Surrogate-model predictions

We ran estimated r2SCAN+rVV10 on the cubic LaRh2(111)/hexagonal Ta5N6(0001) interface and found that its separation work is 3.63 J/m².